DyPd2Si2 (I4/mmm) by ML-r2SCAN meta-GGA → ρ0λ along the best axis 7.9 ×10⁻¹⁶ Ω m²
Sc2NiRh3Zn4 (P-4m2) by ML-r2SCAN meta-GGA → ρ0λ along the best axis 14.2 ×10⁻¹⁶ Ω m²
Zr2AlZnN (P4/mmm) by ML-r2SCAN meta-GGA → ρ0λ along the best axis 19.1 ×10⁻¹⁶ Ω m²
EuOAt (P4/nmm) by ML-r²SCAN+rVV10 → ρ0λ along the best axis 49.3 ×10⁻¹⁶ Ω m²
Hf2Zr6Ta3WO24 (P6/mmm) by ML-r2SCAN meta-GGA → ρ0λ along the best axis 52.1 ×10⁻¹⁶ Ω m²
Sc2NiAl3 (R-3m) by ML-r2SCAN meta-GGA → ρ0λ along the best axis 11.1 ×10⁻¹⁶ Ω m²
Zr6InTe10Se6 (I41/amd) by ML-r²SCAN+rVV10 → ρ0λ along the best axis 40.0 ×10⁻¹⁶ Ω m²
Y2Cu3Ga (Fmmm) by ML-r2SCAN meta-GGA → ρ0λ along the best axis 11.3 ×10⁻¹⁶ Ω m²
CaTi2Al6 (P4/mmm) by ML-r2SCAN meta-GGA → ρ0λ along the best axis 14.5 ×10⁻¹⁶ Ω m²
SrCa4Au2 (P21/m) by ML-r2SCAN meta-GGA → ρ0λ along the best axis 21.1 ×10⁻¹⁶ Ω m²
La2Rh5As2 (P4mm) by ML-r2SCAN meta-GGA → ρ0λ along the best axis 20.2 ×10⁻¹⁶ Ω m²
CaFe6Hf6 (Immm) by ML-r2SCAN meta-GGA → ρ0λ along the best axis 17.0 ×10⁻¹⁶ Ω m²
Zr2Rh4Ru3Ge (P-4m2) by ML-r2SCAN meta-GGA → ρ0λ along the best axis 10.6 ×10⁻¹⁶ Ω m²
La3Cu2Ge3 (Cmcm) by ML-r2SCAN meta-GGA → ρ0λ along the best axis 28.3 ×10⁻¹⁶ Ω m²
NbHf2Fe (P4/mmm) by ML-r2SCAN meta-GGA → ρ0λ along the best axis 8.5 ×10⁻¹⁶ Ω m²
Eu2CrZnAs2O2 (P-4m2) by ML-r2SCAN meta-GGA → ρ0λ along the best axis 39.0 ×10⁻¹⁶ Ω m²
Al3Zn4Sn4 (Immm) by ML-r2SCAN meta-GGA → ρ0λ along the best axis 9.6 ×10⁻¹⁶ Ω m²
BaRh6Ag (P4/mmm) by ML-r2SCAN meta-GGA → ρ0λ along the best axis 9.4 ×10⁻¹⁶ Ω m²
Ba2NiIn8 (P4/mmm) by ML-r2SCAN meta-GGA → ρ0λ along the best axis 15.8 ×10⁻¹⁶ Ω m²
Ba2Mg3ZnAg16 (Fmm2) by ML-r2SCAN meta-GGA → ρ0λ along the best axis 15.7 ×10⁻¹⁶ Ω m²
BaAuInAg2 (I-4m2) by ML-r2SCAN meta-GGA → ρ0λ along the best axis 14.3 ×10⁻¹⁶ Ω m²
Pt4Pd2Al3 (C2/m) by ML-r2SCAN meta-GGA → ρ0λ along the best axis 11.7 ×10⁻¹⁶ Ω m²
Ni6Au2Zn (C2/m) by ML-r2SCAN meta-GGA → ρ0λ along the best axis 9.0 ×10⁻¹⁶ Ω m²
Sc6Ir5Zn (Immm) by ML-r2SCAN meta-GGA → ρ0λ along the best axis 18.1 ×10⁻¹⁶ Ω m²
Sr5Tm12Rh11Au4 (Cmmm) by ML-r2SCAN meta-GGA → ρ0λ along the best axis 23.2 ×10⁻¹⁶ Ω m²
Cu5Sn (Cm) by ML-r2SCAN meta-GGA → ρ0λ along the best axis 8.6 ×10⁻¹⁶ Ω m²
In2ScPt3Ga4 (P-4m2) by ML-r2SCAN meta-GGA → ρ0λ along the best axis 10.6 ×10⁻¹⁶ Ω m²
Sc8OSe4S3 (R-3m) by ML-r2SCAN meta-GGA → ρ0λ along the best axis 25.2 ×10⁻¹⁶ Ω m²
Ac2AgAu3Ga4 (P-4m2) by ML-r2SCAN meta-GGA → ρ0λ along the best axis 11.7 ×10⁻¹⁶ Ω m²
Ti6RhTe2 (P-62m) by ML-r2SCAN meta-GGA → ρ0λ along the best axis 8.5 ×10⁻¹⁶ Ω m²
ReNi9In2 (P4/mmm) by ML-r2SCAN meta-GGA → ρ0λ along the best axis 17.9 ×10⁻¹⁶ Ω m²
La6Ir3P (C2221) by ML-r2SCAN meta-GGA → ρ0λ along the best axis 40.1 ×10⁻¹⁶ Ω m²